Estimates, from a fitted model

Caption: KSr4Am2B3O12 unit cell. ML-estimated volume per atom V₀: 16.1 Å³/atom.